Values estimated by a neural network for real and hypothetical materials

Formula  Space group  System  Theory  Remark  Result
BiIO3Se  No. 2  at 300 kelvin  ML-r2SCAN  -  isotopically pure lattice thermal conductivity 0.97 W/(m K)
Sr5Mg2Sn5  C2/m  -  ML-r2SCAN  -  plasma frequency 2.21 eV
Mg6GaCu2Rh3 intermetallic  No. 225  (110) surface  ML-r2SCAN  -  work function 4.01 eV
La2Ta3Se6  P63/mcm  -  ML-r²SCAN+rVV10  -  energy of formation -1.36 eV/atom
cubic La(111)/KN3(100) stack  -  -  ML-r²SCAN+rVV10 with HSE06 band edges  this method failed a lab check  electron barrier 1.28 eV
SrTiO3–YScxIn1−xO3 (x = 0.25) heterointerface on a (001) SrSn0.25Ti0.75O3 substrate  -  -  an ML model of a dielectric-dependent hybrid with spin–orbit coupling  this method failed a lab check  electron barrier from the first layer into the second 1.86 eV
AlxGa1−xAs (x = 0.5)–CdxZn1−xO (x = 0.25) heterointerface on a (0001) In0.25Al0.75N substrate  -  -  ML-HSE06 with spin–orbit coupling  this method failed a lab check  hole barrier from the first layer into the second 0.50 eV
Pt2SnGe (platinum tin germanide)  No. 59  -  ML-r2SCAN  -  plasma frequency 6.35 eV
Ge4Pt4Rh3Sr8Y3  No. 2  -  ML-r2SCAN  -  plasma frequency 1.80 eV
(Ga,Pr)O_x-inserted amorphous SiO2/HfO2 (inserted cations: 50% Ga, 50% Pr)  -  -  ML-r2SCAN  a learned potential made the glass; this method failed a lab check; the HfO2 is largely crystalline  threshold shift -0.331 V
La2Zr3N6 (lanthanum zirconium nitride)  No. 12  (001) surface  ML-r2SCAN  -  ionization energy 1.95 eV
BiYBr3 (bismuth yttrium bromide)  No. 139  -  ML-GW (G₀W₀@r²SCAN)  -  predicted band gap 1.39 eV